Machine-learning estimates, not calculations

estimated r2SCAN+rVV10 predicts that ScSb (100) grown on monoclinic MoO₂ (010) has a work per unit area to separate the interface into two free surfaces of 1.1 J/m².
estimated r2SCAN+rVV10 predicts that RbI (110) grown on cubic C (110) has a work per unit area to separate the interface into two free surfaces of 0.4 J/m².
estimated r2SCAN+rVV10 predicts that a film of Li (110) on NiSi₂ (111) (remark: this method has passed no lab check, and failed one on pairs that react) has a reversible work per unit area to separate the interface into two free surfaces of 2.2 J/m².
estimated r2SCAN+rVV10 predicts that PdTe₂ (0001) grown on hexagonal CdS (10-10) (remark: this method failed a lab check: work of separation) has a work per unit area to separate the interface into two free surfaces of 0.5 J/m².
estimated r2SCAN+rVV10 predicts that VIr₃ (100) grown on TaAs (001) has a work per unit area to separate the interface into two free surfaces of 5.8 J/m².
estimated r2SCAN+rVV10 predicts that Zr₅Te₄ (100) grown on SnSb₂Te₄ (0001) (remark: this method failed a lab check: work of separation) has a work per unit area to separate the interface into two free surfaces of 0.4 J/m².
estimated r2SCAN+rVV10 predicts that SrGa₄ (101) grown on CuAu (101) has a work per unit area to separate the interface into two free surfaces of 2.1 J/m².
estimated r2SCAN+rVV10 predicts that Pm-3m LaPd3(111) on Pm-3m LaB6(111) has a work per unit area to separate the interface into two free surfaces of 2.8 J/m².